Neural-network predictions for known or invented materials (not calculations):

monoclinic Ag2MnCO2F6 (100) surface [C2/m], from the bulk band edges by ML-HSE => ionisation energy 7.77 eV
CoSc3O6 [R-3] by ML-r²SCAN => incompressibility 196 GPa
monoclinic ordered Mg0.5Zn0.5GeAs2 [P21/c], at 300 kelvin by ML-r²SCAN => isotopically pure lattice thermal conductivity 10.2 W/mK
orthorhombic Sn2PbSeS2 [Immm] by ML-r2SCAN+rVV10 => electron effective mass m* 0.191 m₀
monoclinic Ba4CaGe2 (111) surface [C2/c] by ML-r²SCAN => surface formation energy 0.40 J m⁻²
rhombohedral H8C7Br2O10 [R-3m], V_O defect by ML-DD-RSH-CAM (remark: further charges may be stable) => (0/−1) level relative to the valence band maximum 4.30 eV
orthorhombic Hf3IrNi2 [Pnma] by ML-HSE => predicted electronic band gap 0.00 eV
SrWO4 [I41/a], Sr migration by the interstitial mechanism, charge: 2, path: the easiest by ML-r2SCAN on a learned potential's paths => Em 0.39 eV
Cs2Mg25S26 [P-4m2] by ML-HSE => predicted electronic band gap 3.71 eV
interface of Hg0.3125Mg0.6875Te with Zn0.375Cd0.625Te on a (110) CdTe substrate by ML-HSE06 + SOC (remark: this method failed a lab check) => VBO (first layer relative to the second layer) -0.32 eV
rhombohedral Ta4W3 [R-3m] by ML-r2SCAN+D4 => formation energy -0.06 eV/atom
tetragonal Ir2Si [I4/mmm], neutral V_Ir defect, iridium-rich environment by ML-r²SCAN => ΔEf 1.17 eV
ErNiC2 [Amm2], neutral Ni vacancy, Ni-rich by ML-r²SCAN => ΔEf 1.77 eV
cubic Ba2CdSeO6 [Fm-3m], Se_Ba–Ba_Se double antisite, charge: 0 by ML-r²SCAN => swap energy ΔE_swap for two nearby atoms 6.36 eV
monoclinic Sc2PtSn2 [C2/m] by ML-r²SCAN => predicted electronic band gap 0.00 eV
triclinic Y14Ga4Ni3Ag3Rh10 [P-1] by ML-r²SCAN => predicted electronic band gap 0.00 eV
orthorhombic Pd3Nb5 (221) surface [Cmmm] by ML-r²SCAN => surface formation energy 2.07 J m⁻²
monoclinic YTaO4(010) on a cubic GaP(110) substrate by ML-r2SCAN+rVV10 with HSE06 band edges => VBO (film relative to the substrate) -3.62 eV
tetragonal Mg5PoSe4 (1110) surface [I-4m2], from the bulk band edges by ML-r2SCAN+rVV10 => ionisation energy 5.54 eV
Cr3Ga contact to BAs(110) by ML-r²SCAN => interface energy per unit area 1.91 J m⁻²
Pt(111)/rock salt-type KBr(001) interface by ML-r2SCAN+rVV10 with HSE06 band edges => Schottky barrier Φn 3.06 eV
MAX-phase Ti2AlN(0001)/monoclinic ZrSe3(001) junction by ML-r2SCAN+rVV10 (remark: this method failed a lab check) => work of separation W_sep 3.30 J m⁻²
PtAl2 contact to Ge(111) by ML-r2SCAN with HSE06 band edges (remark: this method failed a lab check) => Schottky barrier Φn 0.69 eV
VNi2Ga on β-Ga2O3(-201) by ML-r²SCAN => interface energy per unit area 1.26 J m⁻²
rhombohedral Hf4Co [R-3m] by ML-r²SCAN => formation energy -0.07 eV/atom
orthorhombic GaSiC16N13 [Pna21], Sn_Ga defect by an ML model of the study of a defect (r2SCAN, against HSE06's band edges, with one trapped carrier's self-interaction removed) (remark: further charges may be stable) => formation energy of the defect with the Fermi level at mid-gap, under growth conditions that favour it 1.75 eV
CuZn(110) on O-ended PtCoO2(01−11) (delafossite structure) by ML-r2SCAN+rVV10 (remark: this method failed a lab check) => work of separation W_sep 2.21 J m⁻²
P63/mmc Mo2GaC(0001) on Fm-3m SrSe(100) by ML-r2SCAN+rVV10 with HSE06 band edges (remark: this method failed a lab check) => Schottky barrier Φn 0.25 eV
monoclinic Ag4Au2Bi3 (001) surface [C2/m] by ML-r²SCAN => surface formation energy 0.49 J m⁻²
triclinic K2Ag2ZrS4 [P-1] by ML-r2SCAN+rVV10 => isotropic average of the lattice thermal conductivity tensor at room temperature without isotopic disorder (phonon Boltzmann equation, r2SCAN meta-GGA) 0.55 W/mK
trigonal Ta5NbNi4N7 (01-11) surface [P3m1] by an ML model of the study of adsorption in HSE06 (starting from r2SCAN's structures) => HCOO adsorption energy (HSE06) -2.75 eV
trigonal ordered In0.25Ga0.75N [P3m1], Fe_In defect by ML-r2SCAN with HSE06 band edges (remark: further charges may be stable) => (0/−1) level relative to the valence band maximum 2.12 eV